tetragonal PdNa<sub>2</sub>H<sub>4</sub> [I4/mmm] by ML-r2SCAN meta-GGA → electron band mass 0.5 m_0
monoclinic TlK<sub>3</sub>Br<sub>4</sub> [P2/c] by ML-r²SCAN+rVV10 → electron band mass 0.7 m_0